Machine-learning estimates, not calculations

film of TiSi₂(111) (Fddd) on cubic VN(100) by estimated r2SCAN+rVV10 → work of separation 1.3 J/m²
YTaO₄(010)/Be(0001) interface by estimated r2SCAN+rVV10 (remark: this method failed a lab check: a work of adhesion's change between two substrates) → work of separation 0.7 J/m²